Machine-learning estimates, not calculations

* zinc-blende SiC, Y at a site normally held by C in the first coordination shell of a vacancy left by a missing C atom: surrogate HSE06 energy lowering upon pairing, Y_C(-1) + v_C(+2) → Y_C–v_C(+1) 2.97 eV